ML estimates for known or invented materials (not calculations).

formula  symmetry  method  remark  predicted band gap [eV]
FrAuCl4  Pbam  ML-hybrid DFT (HSE06)  -  2.9
Sc2SnS  Imm2  ML-hybrid DFT (HSE06)  -  0.0
Mg2FeReO6  R3  ML-hybrid DFT (HSE06)  -  0.9
Li2YScS4  P2/m  ML-HSE06+D3  -  2.5
CdGa4Se7  C2  ML-hybrid DFT (HSE06)  -  2.2
Fr3NaCd2Ag2F10  Cmmm  ML-hybrid DFT (HSE06)  -  3.5
CsRbMnBr4  P21/m  ML-hybrid DFT (HSE06)  -  4.8
SrZnOTe  P3m1  ML-hybrid DFT (HSE06)  -  2.8
CsYCdSe3  Cmcm  ML-hybrid DFT (HSE06)  -  3.1
Pm3CO2  C2/c  ML-hybrid DFT (HSE06)  4f levels left out  0.0
BaCaAs2O7  P-1  ML-G0W0 with spin-orbit coupling  -  7.0
ScZr2NiCu2Ga3  Amm2  ML-hybrid DFT (HSE06)  -  0.0